ML estimates:

| compound | space group | functional | remark | result |
|---|---|---|---|---|
| Au2La2In | P6_3/mmc, hexagonal | ML-r2SCAN | - | shear modulus μ 21.3 GPa |
| amorphous Sb56Si4Mg40 | - | ML-r2SCAN with HSE06's shift | a learned potential made the glass; this method failed a lab check | estimated Tauc gap 1.12 eV |
| TiO2 (110) [P4_2/mnm] covered by ScAl3 (100) | - | ML-r2SCAN+rVV10 | this method failed a lab check | W_sep 1.74 J/m² |
| a-Al21.2Te9.4Ta5.4O64 | - | ML-r2SCAN+rVV10 | a learned potential made the glass | Young's modulus (Y) 99 GPa |
| a-Si30.2Mg2.1Y2.1O65.6 | - | ML-HSE06 | a learned potential made the glass | estimated bandgap with tail states 5.99 eV |
| Sb9Ga7(101) surface | P4mm, tetragonal | ML-r2SCAN | - | surface energy σ 0.50 J/m² |
| Cs2LuFe2O6 | Cm, monoclinic | ML-HSE06 | - | ΔE_f -1.99 eV atom⁻¹ |
| film of Pb (111) on BiOCl (001) | - | ML-r2SCAN+rVV10 | this method failed a lab check | W_sep 0.28 J/m² |
| a-Al21.4Si21.4O22.3N34.9 | - | ML-r2SCAN+rVV10 | a learned potential made the glass | per-atom formation energy -1.89 eV atom⁻¹ |
| TaMn2Si2 | P21/m | ML-PBEsol | - | estimated E_gap 0.00 eV |
| SiAg2VS4 | I222, orthorhombic | ML-r2SCAN | - | bulk elastic modulus 54 GPa |
| V6Cr2Fe3Ir | C2/c, monoclinic | ML-r2SCAN | - | ΔE_f -0.14 eV atom⁻¹ |